{"formula": "CuGeAsCl", "sg": "R3m, No. 160", "case": "neutral vacant Cu site (Va_Cu), in the copper-rich limit", "xc": "ML-DFT-r2SCAN", "E_f [eV]": 0.35}
{"formula": "magnesium rhodium germanide MgRhGe₂", "sg": "Immm, No. 71", "case": "neutral vacant Ge site (Va_Ge), in the germanium-rich limit", "xc": "ML-DFT-r2SCAN", "E_f [eV]": 1.13}
{"formula": "indium orthophosphate", "sg": "P3₁21, No. 152", "case": "neutral vacant O site (Va_O), in the oxygen-rich limit", "xc": "ML-DFT-r2SCAN", "E_f [eV]": 4.10}
{"formula": "Ag₂MgSiO₄", "sg": "I-4, No. 82", "case": "neutral vacant Mg site (Va_Mg), in the magnesium-rich limit", "xc": "ML-DFT-r2SCAN", "E_f [eV]": 7.82}
{"formula": "ordered Ge₀.₁₂₅Si₀.₈₇₅", "sg": "Pmma, No. 51", "case": "neutral vacant Ge site (Va_Ge), in the germanium-rich limit", "xc": "ML-DFT-r2SCAN", "E_f [eV]": 3.83}
{"formula": "germanium(IV) oxide", "sg": "P3₂21, No. 154", "case": "neutral vacant O site (Va_O), in the oxygen-rich limit", "xc": "ML-r²SCAN+U", "E_f [eV]": 3.39}
{"formula": "TiNi₂Cu₂ intermetallic", "sg": "Immm, No. 71", "case": "neutral vacant Ti site (Va_Ti), in the titanium-rich limit", "xc": "ML-r²SCAN+rVV10", "E_f [eV]": 3.13}
{"formula": "titanium zinc indium carbide Ti₃Zn₆In₂C₄", "sg": "Cm, No. 8", "case": "neutral vacant Ti site (Va_Ti), in the titanium-rich limit", "xc": "ML-DFT-r2SCAN", "E_f [eV]": 4.86}